Predictions of a model fitted to DFT for known or invented materials (not first-principles results):

Calculations on MgRh₂O₄(111) deposited on Rb₂P₃(111) with ML-r2SCAN+rVV10 with HSE06 band edges yield a conduction band offset of MgRh₂O₄ with respect to Rb₂P₃ of 0.54 eV. With ML-r2SCAN+rVV10 with HSE06 band edges, we obtain for LiO(112̄0) deposited on MgO(100) a conduction band offset of LiO with respect to MgO of -2.21 eV. With ML-r2SCAN+rVV10 with HSE06 band edges, we obtain for ScAl₃C₃(0001) deposited on PbS(110) a conduction band offset of ScAl₃C₃ with respect to PbS of 1.08 eV. Calculations on LuNbO₄(221̄) deposited on PbF₂(110) with ML-r2SCAN+rVV10 with HSE06 band edges yield a conduction band offset of LuNbO₄ with respect to PbF₂ of 0.14 eV. With ML-r2SCAN+rVV10 with HSE06 band edges, we obtain for cubic BN(111)B deposited on AgCl(100), coincidence cell 4 a conduction band offset of BN with respect to AgCl of 3.60 eV. Calculations on Si(100) deposited on HgCdTe₂(001) [zincblende (100)] with ML-r2SCAN+rVV10 with HSE06 band edges yield a conduction band offset of Si with respect to HgCdTe₂ of 0.77 eV. Calculations on C2/m SrBi2O4(100) on Fd-3m C(111), fit 3 with ML-r2SCAN+rVV10 with HSE06 band edges yield a conduction band offset of SrBi₂O₄ with respect to C of -1.91 eV. With ML-r2SCAN+rVV10 with HSE06 band edges, we obtain for tetragonal PbTiO₃(210) deposited on Ag₃AsSe₃(112̄0) a conduction band offset of PbTiO₃ with respect to Ag₃AsSe₃ of 0.08 eV.